ML estimates for materials that may not exist (not simulated directly).

When Ta2CoSe6 (P-1, No. 2) is calculated with ML-r²SCAN+rVV10, the formation energy from the elements is -0.72 eV atom⁻¹.